Surrogate-model predictions

monoclinic HfO2, empty Hf lattice site and one O atom in an interstitial position on neighbouring sites
functional: ML-HSE06
energy lowering upon pairing, v_Hf(-2) + O_i(0) → v_Hf–O_i(-2): 2.07 eV

beta-Ga2O3, Mo at a site normally held by Ga with an extra Be atom between lattice sites as its nearest neighbour
functional: ML-estimated HSE06
binding energy, neutral complex from neutral partners: 0.35 eV

α-Al2O3, Sn substituting for Al directly beside C at a site normally held by O
functional: surrogate HSE06
reaction energy gain for C_O(+3) + Sn_Al(+1) → C_O–Sn_Al(+4): -0.86 eV

silicon, complex of nitrogen in place of one silicon atom and a Pd_Si substitution
functional: ML-estimated HSE06
binding energy for N_Si(0) + Pd_Si(0) → N_Si–Pd_Si(0): 1.55 eV